Machine-learning estimates, not calculations

With ML-predicted r²SCAN+rVV10, we obtain for Pmmn Cu₃Ge(100) on P6₃/mmc Co(0001) a work of separation per unit area of 3.4 J m-2.
With ML-predicted r²SCAN+rVV10, we obtain for P3̄m1 Ag₂BaS₂(0001) on Pnma NdRhO₃(001) a work of separation per unit area of 0.96 J m-2.
Calculations on P6̄2m TaN(112̄0) on P4₂/mnm TaO₂(110) with ML-predicted r²SCAN+rVV10 yield a work of separation per unit area of 1.41 J m-2.
With ML-predicted r²SCAN+rVV10, we obtain for P4₂/mnm IrO₂(100) on R3̄c InF₃(011̄2) (remark: this method failed a lab check: work of separation) a work of separation per unit area of 1.56 J m-2.
Calculations on P6₃cm YInO₃(101̄0) on Fm3̄m PbSe(100) with ML-predicted r²SCAN+rVV10 yield a work of separation per unit area of 1.26 J m-2.
With ML-predicted r²SCAN+rVV10, we obtain for Pm3̄m LuMg(100) on P4/mmm TiAl(001) a work of separation per unit area of 2.84 J m-2.
With ML-predicted r²SCAN+rVV10, we obtain for C2/m ZnV2O6(001) on Cmce KO(111) a work of separation per unit area of 0.33 J m-2.
Calculations on P6₃/mmc PdTe(101̄0) on R3̄c Al₂O₃(0001) with ML-predicted r²SCAN+rVV10 (remark: this method failed a lab check: work of separation) yield a work of separation per unit area of 0.46 J m-2.
Calculations on P21/c MoO2(010) on Fm-3m Tl2PtCl6(100) with ML-predicted r²SCAN+rVV10 (remark: this method failed a lab check: work of separation) yield a work of separation per unit area of 0.26 J m-2.
Calculations on P6₂22 TaGe₂(101̄0) on Pbcn W₂C(010) with ML-predicted r²SCAN+rVV10 yield a work of separation per unit area of 4.25 J m-2.
Calculations on I4/mmm MoSi₂(110) on F4̄3m GaP(111)B with ML-predicted r²SCAN+rVV10 (remark: this method failed a lab check: work of separation) yield a work of separation per unit area of 1.81 J m-2.
Calculations on Fm3̄m Ir(111) on R3̄m KLaO₂(0001) with ML-predicted r²SCAN+rVV10 (remark: this method failed a lab check: work of separation) yield a work of separation per unit area of 0.67 J m-2.
Calculations on I4/mmm BaO₂(001) on Pnma CaMnO₃(010) with ML-predicted r²SCAN+rVV10 yield a work of separation per unit area of 1.76 J m-2.
Calculations on Fm3̄m Na₂S(110) on P4₂/mnm SnO₂(100) with ML-predicted r²SCAN+rVV10 yield a work of separation per unit area of 1.06 J m-2.
With ML-predicted r²SCAN+rVV10, we obtain for P6/mmm ScB2(11-20) on Fm-3m HfB12(100) a work of separation per unit area of 4.68 J m-2.
Calculations on R3̄m Bi₂Te₂Se(0001) on Fm3̄m CaF₂(111) with ML-predicted r²SCAN+rVV10 yield a work of separation per unit area of 0.21 J m-2.